Surrogate-model predictions

HfRu(110) grown on Rb₂PtCl₆(110)
functional: ML-estimated r2SCAN+rVV10
remark: this method failed a lab check: work of separation
work of separation per unit area: 1.85 J/m^2

SrMg<sub>2</sub>As<sub>2</sub>(0001) (P-3m1)/MgGeO<sub>3</sub>(110) (C2/c) interface
functional: ML-estimated r2SCAN+rVV10
work of separation per unit area: 0.8 J/m^2

FeNi<sub>3</sub>(100) (Pm-3m)/SnF<sub>4</sub>(001) (I4/mmm) interface
functional: ML-estimated r2SCAN+rVV10
remark: this method failed a lab check: work of separation
work of separation per unit area: 0.86 J/m^2

TiO(20-1) (C2/m)/NiTe<sub>2</sub>(0001) (P-3m1) interface
functional: ML-estimated r2SCAN+rVV10
work of separation per unit area: 1.61 J/m^2

Nb(110) (Im-3m)/TlBiTe<sub>2</sub>(0001) (R-3m) interface
functional: ML-estimated r2SCAN+rVV10
remark: this method failed a lab check: work of separation
work of separation per unit area: 1.77 J/m^2

AcH<sub>2</sub>(110) (Fm-3m)/Ta<sub>3</sub>B<sub>2</sub>(111) (P4/mbm) interface
functional: ML-estimated r2SCAN+rVV10
work of separation per unit area: 1.83 J/m^2

Pm-3m YbHg(110) on Cmc21 Si2N2O(110)
functional: ML-estimated r2SCAN+rVV10
remark: this method failed a lab check: work of separation
work of separation per unit area: 2.34 J/m^2

MgTe<sub>2</sub>(100) (Pa-3)/RuIn<sub>3</sub>(001) (P4<sub>2</sub>/mnm) interface
functional: ML-estimated r2SCAN+rVV10
work of separation per unit area: 1.6 J/m^2